- Zr–GaAs (100) interface: ML-r2SCAN meta-GGA interfacial energy σ -1.73 J/m²
- monoclinic N₈S₃Si₄Zr₁₂ [C2/m, No. 12]: ML-r2SCAN meta-GGA predicted band gap Eg 0.00 eV
- TlGaMo2O8 [P-3m1], at 300 K: ML-r2SCAN meta-GGA kL (no isotope scattering) 1.26 W/(m K)
- orthorhombic BPdRu [Pnma, No. 62]: ML-r2SCAN meta-GGA electron-phonon resistivity at 300 K 37.2 μΩ·cm
- cubic NbO₃Sn [Fd3̄m, No. 227], (111) facet: ML-r²SCAN+rVV10 work function φ 4.09 eV
- orthorhombic CuInMnSe₃ [C222₁, No. 20], (101) facet: ML-r²SCAN+rVV10 VBM depth below vacuum 5.41 eV
- Ag₀.₅K₀.₅NbO₃/KNb₀.₅Ta₀.₅O₃ heterojunction, pseudomorphic on LaInO₃(001): an ML model of a dielectric-dependent hybrid + spin-orbit coupling (remark: this method failed a lab check) barrier height for holes going from the first layer to the second layer 0.24 eV
- amorphous Si₀.₆₃B₀.₃₂W₀.₀₅O₁.₁₅N₀.₄₉: ML-r²SCAN+rVV10 (remark: a learned potential made the glass) Young's modulus 89 GPa
- Ca₀.₅Pb₀.₅Zr₀.₅Sn₀.₅O₃/AgTaO₃ heterojunction, pseudomorphic on AgNbO₃(001): an ML model of a dielectric-dependent hybrid + spin-orbit coupling (remark: this method failed a lab check) barrier height for electrons going from the first layer to the second layer -1.58 eV
- KErMo2O8 [Pbcn]: ML-r2SCAN meta-GGA ΔHf -2.64 eV/atom
- rhombohedral GeTe [R3m, No. 160], Sb-for-Ge substitution (Sb_Ge), in the growth environment that most promotes this defect: ML-r²SCAN+rVV10 with HSE06 band edges (remark: further charges may be stable) midgap formation energy 0.60 eV
- NbGa6Al [P4/mmm], (113) surface: ML-r2SCAN meta-GGA work function φ 4.24 eV
- monoclinic Bi₅S₆ [C2/m, No. 12], (131) facet: ML-r2SCAN meta-GGA work function φ 4.03 eV
- trigonal Fe₈RhTa₂Ti [P3m1, No. 156]: ML-r2SCAN meta-GGA ΔHf -0.12 eV/atom
- orthorhombic Al₄CaO₈Pb [Imm2, No. 44], (114) facet, from the bulk band edges: ML-r2SCAN meta-GGA VBM depth below vacuum 6.83 eV
- Sr2VTaO6 [P21/c]: ML-r²SCAN+U effective mass of holes 6.9 m0